Task: estimate the ML-r2SCAN result for Ga2BMoW2C2 (Pn-3m).
Answer: absorptive part of the interband relative permittivity at 5 eV 13

Task: estimate the ML-r2SCAN+rVV10 result for Ba2NiV (R3m, no. 160).
Answer: real relative permittivity (n² − k²) at 633 nm -2

Q: What does ML-r2SCAN+rVV10 give for Be(0001) on ZrO2(001) (baddeleyite structure) (remark: this method failed a lab check)?
A: The θc is 111 deg.

Q: What does ML-r2SCAN give for Al9Ga36Sn2Bi (P4mm)?
A: The max. plasma freq. is 7.4 eV.

Q: What does ML-r2SCAN give for Fe2NpO5 (P1)?
A: The DOS at EF is 0.19 per eV per atom.

Q: What does ML-r2SCAN+rVV10 give for Fd-3m Gd2Ti2O7(110) on P-4m2 AlInAs2(112) [zincblende (110)]?
A: The interface dipole Δ is -1.7 eV.

Task: estimate the ML-r2SCAN result for Al2Ca2O2Ru (P63/m, no. 176).
Answer: spin polarization at EF -13 %

Task: estimate the ML-r2SCAN result for H12Ir3NbTh4 (P-6m2, no. 187).
Answer: volume-normalized absorption cross section of a small nanosphere in water (400–700 nm) 15 μm²/μm³

Q: What does ML-r2SCAN+rVV10 give for PSc3Sr2 (R-3m, no. 166)?
A: The DOS at EF is 0.8 per eV per atom.

Task: estimate the ML-r2SCAN result for a neutral O monovacancy in Ba3CaO6Sb2 (P-3m1, no. 164).
Answer: vacancy-induced Δμ_tot 0.01 μ_B

Q: What does ML-r2SCAN give for Ga4Mg14Sc2Zn3 (P4/nmm, no. 129)?
A: The absorptive part of the interband relative permittivity at 5 eV is 2.6.

Task: estimate the ML-r2SCAN+rVV10 shifted to the HSE06 gap result for ordered LiI0.8Br0.2 (P3m1, no. 156).
Answer: predicted absorption threshold measured from the band-gap energy 0.17 eV

Task: estimate the ML-r2SCAN+rVV10 result for Rb3Nb2Br9 (R3m).
Answer: m*h,∥c 5 m_e

Task: estimate the ML-r2SCAN result for Ti2VZn2 (C2/m, no. 12).
Answer: crystallographic density Dx 6.1 g cm⁻³

Task: estimate the ML-r2SCAN result for BF8N (P-43m, no. 215).
Answer: (e31,f²/ε)_max 0.2 GPa

Task: estimate the ML-r2SCAN result for BiK3O4 (P-1, no. 2).
Answer: me* (DOS) 0.7 m_e

Q: What does ML-r2SCAN give for SrPtF6 (R-3) (at 300 K)?
A: The specific-heat-weighted anharmonic phonon linewidth in percent of frequency is 7.9.

Task: estimate the ML-r2SCAN result for Ca3IrNb (C2/m, no. 12).
Answer: minimum reflectance of the dip 42 %

Q: What does ML-r2SCAN+rVV10 give for Ba4Te3S (Cmmm)?
A: The vibrational free energy at 298 K is -69 meV atom⁻¹.

Task: estimate the ML-r2SCAN result for Hf3N8Sc5 (P3, no. 143).
Answer: bulk modulus −V(∂P/∂V) 237 GPa

Task: estimate the ML-r2SCAN result for Ba7N9P3 (P21/m, no. 11).
Answer: valence-band density-of-states effective mass 3.4 m_e

Q: What does ML-HSE06 give for HfIn2K2Se6 (C2/m, no. 12)?
A: The predicted minimum direct band gap with spin-orbit coupling is 2.2 eV.

Task: estimate the ML-r2SCAN+rVV10 result for C7Ta8Tl2 (R-3m, no. 166).
Answer: crystallographic density Dx 14 g cm⁻³

Task: estimate the ML-r2SCAN+rVV10 result for NdSe(100) [Fm-3m] on a V3B4(001) [Immm] substrate.
Answer: ΔΦ (film relative to the substrate) -1.6 eV

Q: What does ML-r2SCAN give for CdZnSi2As4 (Pmmn) (at 300 K)?
A: The κL is 9 W/m·K.

Q: What does ML-r2SCAN+U and HSE06 give for Mn2O6SnSr (R3, no. 146)?
A: The largest longitudinal piezoelectric stress constant is 0.7 C/m².

Task: estimate the ML-r2SCAN+rVV10 result for Mg(0001) [P63/mmc] on an Er(0001) [P63/mmc] substrate.
Answer: ΔΦ (film relative to the substrate) 0.5 eV

Q: What does ML-r2SCAN with HSE06 band edges give for O-site I in Ag2La2O2SeTe (P4mm, no. 99) (growth conditions giving the lowest defect formation energy) (remark: further charges may be stable)?
A: The formation energy E_f of the defect with charge -1 for a Fermi level at the top of the valence band is 6.5 eV.

Q: What does ML-r2SCAN+rVV10 give for Rb2Pd3PtSe6 (R-3m)?
A: The me* (DOS) is 1.1 m_e.

Task: estimate the ML-r2SCAN result for HfGa3 (I4/mmm).
Answer: C13 53 GPa

Q: What does ML-r2SCAN give for MnNa5O2S (P4/mmm, no. 123)?
A: The mh* (ab plane) is 12 m_e.

Q: What does ML-r2SCAN give for Pt6RhSr2Zn (C2/m, no. 12)?
A: The T_lum (film thickness 10 nm) is 21 %.